Estimated by a model fitted to DFT

{"compound": "pyrochlore Bi₂Ir₂O₇(100)/B2 HoHg(100) interface", "method": "surrogate r2SCAN+rVV10", "interfacial work of separation [J m⁻²]": 4.89}
{"compound": "cubic Tl₂PtCl₆(111)/monoclinic MgV₂O₆(101̄) interface", "method": "surrogate r2SCAN+rVV10", "interfacial work of separation [J m⁻²]": 0.27}